A fitted model's guesses.

[ML-HSE06 + spin-orbit coupling] InAs₀.₇₅P₀.₂₅/Al₀.₂₅Ga₀.₇₅Sb, strained to InAs (001) (remark: this method failed a lab check): hole barrier from InAs₀.₇₅P₀.₂₅ into Al₀.₂₅Ga₀.₇₅Sb = -0.6 eV
[an ML model of a dielectric-dependent hybrid + spin-orbit coupling] BaZr₀.₅Ti₀.₅O₃/SrSnO₃, strained to PbZr₀.₂₅Sn₀.₇₅O₃ (001) (remark: this method failed a lab check): electron barrier from BaZr₀.₅Ti₀.₅O₃ into SrSnO₃ = -0.6 eV
[ML-r2SCAN+rVV10] N3H3O3F4 (C2/c): valence-band hole effective mass = 11 mₑ
[ML-r2SCAN+rVV10] Bi₀.₂₅Ge₀.₄₈Se₀.₂₇ glass (remark: a learned potential made the glass): density (d) = 5.9 g/cm3
[ML-r2SCAN+rVV10] PtIn₂Se₅ (C2/c, monoclinic), (100) surface plane: ionization energy = 5.7 eV
[ML-r2SCAN+rVV10 with HSE06 band edges] film of cubic BeSe(110) on cubic GeTe(100): hole barrier from BeSe into GeTe = -1.8 eV
[ML-r2SCAN+rVV10 with HSE06 band edges] orthorhombic FeAl₃Si₂(001)/cubic ScAuSn(100) Schottky contact (remark: this method failed a lab check): ΦBn = 0.2 eV
[ML-HSE06] ScIrS₃ (P2₁/c, monoclinic): predicted bandgap energy = 1.7 eV
[ML-HSE06 + spin-orbit coupling] GaAs₀.₃₁₂₅Sb₀.₆₈₇₅/In₀.₀₆₂₅Ga₀.₉₃₇₅Sb, strained to InAs (001) (remark: this method failed a lab check): hole barrier from GaAs₀.₃₁₂₅Sb₀.₆₈₇₅ into In₀.₀₆₂₅Ga₀.₉₃₇₅Sb = -0.1 eV
[ML-r2SCAN+rVV10] FrK₂Ag₃Sb₂ (R-3m, rhombohedral), (11-20) surface plane: ionization energy = 3.1 eV
[ML-HSE06] K₂S₃O₆ (Pnma, orthorhombic): electronic part of the relative permittivity (εel) = 2.4
[ML-r²SCAN] a-HfO₂ with a crystalline HfMo overlayer, with 4.5 O/nm² at the interface (remark: a learned potential made the glass): work of adhesion Wad for rigid separation = 3.6 J m⁻²
[ML-r²SCAN] Hf₂Tc₂Zn₃ (P6/mmm, hexagonal): predicted bandgap energy = 0.0 eV
[ML-r²SCAN] NpTa₃B₄O₁₆ (C2/m, monoclinic): valence-band hole effective mass = 9 mₑ
[ML-r2SCAN+rVV10] F-43m LiAlGe(110) on P63/mmc MoSe2(0001) (remark: this method failed a lab check): ideal work of separation (W_sep) = 0.3 J m⁻²
[ML-r²SCAN] RuGa deposited on Cd₂SeTe(001): areal energy density of the interface = 0.8 J m⁻²
[ML-r²SCAN] RbSrVSe4 (P21/m), (110) surface: ionization energy = 5.1 eV
[ML-r²SCAN] GdHfZrN3 (P21/m): ωp = 2.5 eV
[ML-HSE06 + spin-orbit coupling] In₀.₃₇₅Al₀.₆₂₅As₀.₁₈₇₅P₀.₈₁₂₅/AlAs₀.₆₂₅Sb₀.₃₇₅, strained to AlP (001) (remark: this method failed a lab check): hole barrier from In₀.₃₇₅Al₀.₆₂₅As₀.₁₈₇₅P₀.₈₁₂₅ into AlAs₀.₆₂₅Sb₀.₃₇₅ = -0.9 eV
[ML-r2SCAN+rVV10] Ge₀.₁₄Se₀.₅₁S₀.₃₅ glass (remark: a learned potential made the glass): formation energy per atom = 0.0 eV per atom
[ML-BEEF-vdW, on RPBE's structures] Ca3Nb3Sn4Bi2Rh6 (Pmmn), (102) surface: H adsorption energy (BEEF-vdW) = -0.6 eV
[ML-r2SCAN+rVV10] Pm-3m Sr3SnO(100) on P21/c La2Si2O7(011) (remark: this method failed a lab check): ideal work of separation (W_sep) = 1.3 J m⁻²
[ML-r2SCAN+rVV10] tetragonal Cs₂HgO₂(001) covered by tetragonal AlGaAs₂(100) [zincblende (110)] (remark: this method failed a lab check): ideal work of separation (W_sep) = 0.2 J m⁻²
[ML-r²SCAN] Mo₄PdAu (P2/m, monoclinic): modulus of rigidity = 79 GPa
[ML-HSE06] amorphous Sb15Si8Te55Se22 (remark: a learned potential made the glass): predicted electronic band gap ignoring tail states = 1.4 eV
[ML-r2SCAN+D3] Ga₀.₂₃As₀.₁₁Se₀.₆₆ glass (remark: a learned potential made the glass): formation energy per atom = -0.3 eV per atom
[ML-r²SCAN] MgAu₃In (Cm, monoclinic), (511) surface plane: γ_surf = 0.8 J m⁻²
[ML-r2SCAN+rVV10] Zn3O2(SO4) (P21/m): electron band mass = 0.4 mₑ
[ML-r²SCAN] BaNiSn6 (Cm): ΔEf = -0.2 eV per atom
[ML-r²SCAN] LiBa₂Mg₂Ga₅N₈ (Pm, monoclinic) (remark: without LO-TO splitting): highest Γ-point phonon frequency = 706 1/cm
[ML-HSE06 + spin-orbit coupling] AlAs₀.₉₃₇₅P₀.₀₆₂₅/Cd₀.₆₂₅Mg₀.₃₇₅S, strained to GaAs (001) (remark: this method failed a lab check): hole barrier from AlAs₀.₉₃₇₅P₀.₀₆₂₅ into Cd₀.₆₂₅Mg₀.₃₇₅S = 1.4 eV
[ML-r²SCAN] Pd₄ZnAs (Pnma, orthorhombic): ωp = 3.8 eV